Machine-learning estimates, not calculations

compound & functional & remark & work of separation per unit area [J/m2] \\
\hline
Pm-3n Mo3Si(110) on Pm-3m LiTl(110) & estimated r2SCAN+rVV10 & - & 2.5 \\
oP$_{10}$-CrB$_4$(100) on top of WC-type ZrTe(10-11) & estimated r2SCAN+rVV10 & - & 3.69 \\
orthorhombic FeP$_2$(010) on top of β-NaN$_3$(01-12) & estimated r2SCAN+rVV10 & - & 0.27 \\
hexagonal Hf(0001) on top of L-Mg$_2$NF(101) & estimated r2SCAN+rVV10 & this method failed a lab check: work of separation & 1.67 \\
I-4 Zr3Te(100) on P-6m2 TaN(10-10) & estimated r2SCAN+rVV10 & - & 2.61 \\
B$_{27}$-TiB(001) on top of hexagonal Ti(10-10) & estimated r2SCAN+rVV10 & - & 5.72 \\
P42/mnm CoGa3(111) on Cmcm VB(010) & estimated r2SCAN+rVV10 & - & 3.69 \\
monoclinic CoGe(110) on top of rhombohedral Al$_2$O$_3$(0001) & estimated r2SCAN+rVV10 & this method failed a lab check: work of separation & 1.19 \\
tetragonal MoO$_2$(001) on top of β-NaN$_3$(01-12) & estimated r2SCAN+rVV10 & this method failed a lab check: work of separation & 0.83 \\
Pm-3m BaMoO3(100) on R-3m RbHoSe2(10-11) & estimated r2SCAN+rVV10 & this method failed a lab check: work of separation & 0.84 \\
Fm-3m La(100) on P4/nmm PrOCl(001) & estimated r2SCAN+rVV10 & this method failed a lab check: work of separation & 0.67 \\
fluorite-type NiSi$_2$(111) on top of orthorhombic Ta$_3$N$_5$(110) & estimated r2SCAN+rVV10 & this method failed a lab check: work of separation & 1.63 \\